Within ML-r²SCAN, the interface between Sr<sub>5</sub>Ge<sub>3</sub> and gallium nitride (10-10) is found to have a specific interfacial energy of 0.85 J m-2.